Please note that all values here are machine-learned estimates of the indicated method's results, not actual calculations or measurements. Some random noise has been added.

Modelling interstitial vanadium and an extra Zr atom between lattice sites on neighbouring sites in HfO2 (Pca21) with ML-estimated HSE06, one finds that the neutral complex binding energy is 1.10 eV.
The pair binding energy (energy of the isolated neutral defects minus that of the neutral pair) that ML-estimated HSE06 assigns to the 1NN complex of Nb on the B sublattice with an extra Pt atom between lattice sites in zinc-blende BAs is 2.6 eV.
According to ML-estimated HSE06, the pairing energy (isolated neutral defects minus neutral pair, positive if bound) for a defect pair in litharge-type SnO with P occupying one O site next to Na occupying one Sn site equals 0.03 eV.
When Co on the Zn sublattice with an extra S atom between lattice sites as its nearest neighbour in ZnTe (remark: all defects neutral) is treated with ML-estimated HSE06, the pair binding energy is 2.4 eV.
Within ML-estimated HSE06, the binding energy (energy released when two neutral defects form a neutral pair) for Be on the Ga sublattice immediately neighbouring S substituting for Sb in zinc-blende GaSb comes to 1.6 eV.
The entry for a defect pair in La2O3 (P-3m1) with one C atom in place of a host O atom next to the F-on-O substitution records the ML-estimated HSE06 binding energy (drop in energy from two distant neutral defects to one neutral pair) as 3.13 eV.
In ML-estimated HSE06, the pair binding energy associated with diamond with substitutional La on the C site sitting right next to one S atom in place of a host C atom (remark: all defects neutral) is about 3.3 eV.
Note on one C atom in place of a host Sc atom with the Fe_i defect as its nearest neighbour in bixbyite Sc2O3: binding energy (neutral pair relative to its separate neutral parts, positive if bound) with ML-estimated HSE06 is 2.9 eV.
For the neutral-state binding energy for the Ti-on-Al substitution directly beside one Ru atom in an interstitial position in AlN, the ML-estimated HSE06 value is 0.7 eV.
ML-estimated HSE06 binding energy (separated minus paired, all defects neutral) for Te at a site normally held by P with the Ti interstitial as its nearest neighbour in zinc-blende GaP: -0.1 eV.
For the Se-on-As substitution directly beside Ti at an interstitial site in zinc-blende AlAs, we find the ML-estimated HSE06 binding energy (drop in energy from two distant neutral defects to one neutral pair) to be 0.00 eV.
For Sb occupying one O site as a nearest neighbour of the F-on-O substitution in rutile TiO2, the complex binding energy (sum of the two neutral formation energies minus that of the neutral pair) at the ML-estimated HSE06 level of theory is about 1.58 eV.
System: an extra Mn atom between lattice sites and Nb at an interstitial site in adjacent positions in the quartz-type GeO2 lattice (remark: all defects neutral); functional: ML-estimated HSE06; defect-pair binding energy: 1.5 eV.
